Estimates, from a fitted model

Columns: ML-estimated bulk modulus K [GPa]; ML-estimated volume per atom [Å³]; ML-estimated room-temperature thermal conductivity [W/(m K)]; ML-estimated Debye temperature [K]
Fe2W3O8: 154 11.21 5.3 381
ZnN: 134 11.24 8.2 447
Ni3As4O6F6: 61 13.18 2.86 368
Co2O3: 236 8.95 17.2 619
OsNb2: 262 16.44 32.5 387
Sc2FeSi2Mo5: 185 15.65 8.3 442
ReHgCoFe: 178 14.24 9.5 245
AsClO: 13.8 21.5 2.03 192
TaSe: 84 18.90 11.0 239
CeB2Fe2: 131 12.58 19.2 440
Ti2CSe: 172 13.44 21.2 621
Cs3V3B2O12: 39.1 16.26 1.69 292
O13C2: 7.9 13.82 2.45 228
Cu1.96Co0.04O: 115 12.82 4.50 184
V2GaC [P63/mmc, hexagonal]: 189 11.96 30.6 592
Li4Ru2O5: 101 9.17 4.91 471